{"formula": "CsBiZnTe3", "sg": "Cmcm", "case": "(111) surface", "xc": "ML-r2SCAN+rVV10", "ionization potential (IP) [eV]": 4.62}
{"formula": "Y3Ta9Ga2Se20", "sg": "P6322", "xc": "ML-r²SCAN", "shear modulus [GPa]": 40.7}
{"formula": "orthorhombic AuCo2", "sg": "Fddd", "xc": "ML-r²SCAN", "shear modulus [GPa]": 53}
{"formula": "cubic Mg3BeS4", "sg": "P-43m", "xc": "ML-r²SCAN", "shear modulus [GPa]": 27.2}
{"formula": "a-Sc–Al–Ta–O–N (20.5 at.% Sc, 12.7 at.% Al, 7.8 at.% Ta, 39 at.% O and 20.1 at.% N)", "xc": "ML-HSE06", "remark": "a learned potential made the glass", "estimated E_gap (incl. tail states) [eV]": 3.75}
{"formula": "cubic Zr4C3(110) surface", "sg": "I4_132", "xc": "ML-LDA", "work function [eV]": 3.52}
{"formula": "a-B–Si–O–N (33 at.% B, 8.3 at.% Si, 44 at.% O and 14.7 at.% N)", "xc": "ML-r2SCAN+rVV10", "remark": "a learned potential made the glass", "density (d) [g/cm^3]": 2.05}
{"formula": "amorphous Si73Co27 oxynitride with 19% N", "xc": "ML-r2SCAN+rVV10", "remark": "a learned potential made the glass", "density (d) [g/cm^3]": 2.97}
{"formula": "RbPbHgBr5", "sg": "C2/c", "xc": "ML-r2SCAN+rVV10", "average electron effective mass [m_e]": 0.71}
{"formula": "Al0.6875Ga0.3125N/Mg0.125Cd0.25Zn0.625O on InN(0001)", "xc": "ML-HSE06 + spin-orbit coupling", "remark": "this method failed a lab check", "valence band offset Ev(Al0.6875Ga0.3125N) − Ev(Mg0.125Cd0.25Zn0.625O) [eV]": -0.09}
{"formula": "monoclinic Cs2HgGeTe4", "sg": "C2", "case": "absolute temperature 300 K", "xc": "ML-r2SCAN+rVV10", "lattice thermal conductivity κl in the absence of isotopic disorder [W/m·K]": 0.280}
{"formula": "hexagonal In2BAs3O12(11-20) surface", "sg": "P6_3/m", "xc": "ML-r2SCAN+rVV10", "ionization potential (IP) [eV]": 7.90}
{"formula": "Cs2NaLuSn3F14", "sg": "P-3m1", "xc": "ML-r²SCAN", "high-frequency dielectric constant": 2.34}
{"formula": "hexagonal Ba4Au3Ge5", "sg": "P-6m2", "xc": "ML-r²SCAN", "ħω_p [eV]": 2.99}
{"formula": "V(110)/rock salt-structured KCl(001) interface", "xc": "ML-r2SCAN+rVV10", "remark": "this method failed a lab check", "interfacial cleavage energy [J/m^2]": 0.46}
{"formula": "cubic SrFeAl3", "sg": "Pm-3m", "xc": "ML-r²SCAN", "ħω_p [eV]": 1.97}
{"formula": "orthorhombic Y3SiN2", "sg": "Pmmn", "xc": "ML-HSE06", "estimated Eg [eV]": 0.00}
{"formula": "a-AgSbP (atomic ratio Ag:Sb:P = 19:22:59)", "xc": "ML-r2SCAN+rVV10", "remark": "a learned potential made the glass", "density (d) [g/cm^3]": 5.29}
{"formula": "Pd on In2AsP(110)", "xc": "ML-r²SCAN", "interfacial energy [J/m^2]": -1.83}
{"formula": "orthorhombic LaMg4Pd", "sg": "Pmma", "xc": "ML-r²SCAN", "ħω_p [eV]": 3.37}
{"formula": "La", "sg": "P63/mmc", "case": "dilute Ga solute", "xc": "ML-r²SCAN", "impurity solution energy relative to its pure element [eV]": -0.91}
{"formula": "tetragonal Ga2CuZn(112) surface", "sg": "I4/mmm", "xc": "ML-r²SCAN", "surface energy γ [J/m^2]": 0.60}
{"formula": "orthorhombic CaCdSiO4", "sg": "Cmcm", "xc": "ML-r²SCAN", "hole effective mass [m_e]": 1.95}
{"formula": "orthorhombic Na3Br2ClO3", "sg": "Pna2_1", "xc": "ML-r²SCAN", "average electron effective mass [m_e]": 2.51}
{"formula": "monoclinic K2WOF6(33-1) surface", "sg": "Cm", "case": "from the bulk band edges", "xc": "ML-HSE06", "ionization potential (IP) [eV]": 9.54}
{"formula": "cubic MgGa2Sb2", "sg": "Pn-3m", "xc": "ML-r²SCAN", "estimated Eg [eV]": 0.00}
{"formula": "tetragonal Fe3InTi2(001) surface", "sg": "I-4m2", "xc": "an ML model of the study of adsorption in HSE06 (starting from r2SCAN+rVV10's structures)", "ΔE_ads(CO) at the HSE06 level [eV]": -1.97}
{"formula": "cubic LiTa12Te12", "sg": "Im-3m", "xc": "ML-r²SCAN", "incompressibility [GPa]": 71}
{"formula": "CoAl(110)/trigonal boria-structured B2O3(01−11) interface", "xc": "ML-r2SCAN+rVV10", "remark": "this method failed a lab check", "interfacial cleavage energy [J/m^2]": 0.34}
{"formula": "monoclinic Sr2FeVO6", "sg": "C2/m", "xc": "ML-HSE06", "high-frequency dielectric constant": 5.83}
{"formula": "AuIn2/GaN(10-10) interface", "xc": "ML-r²SCAN", "interfacial energy [J/m^2]": 1.54}
{"formula": "Ca2N/ML MoSe2 junction", "xc": "ML-r2SCAN+rVV10 with HSE06 band edges", "remark": "this method failed a lab check", "n-type SBH [eV]": 0.53}